Estimated by a model fitted to DFT

estimated r2SCAN+rVV10 run on tetragonal CuGaS2(110)/hexagonal ScAl3C3(10-12) interface finished: separation work = 1.59 J/m²
estimated r2SCAN+rVV10 run on Ag(111)/Li2SiO3(100) (lithium metasilicate type) (remark: this method failed a lab check: a work of adhesion's change between two substrates) finished: ideal work of separation (W_sep) = 0.41 J/m²
estimated r2SCAN+rVV10 run on Fd-3m LaNi2(100) on Fm-3m Cu(110) finished: separation work = 3.06 J/m²
estimated r2SCAN+rVV10 run on cubic Co2FeGa(111)/cubic Co2MnSi(111) interface finished: separation work = 6.01 J/m²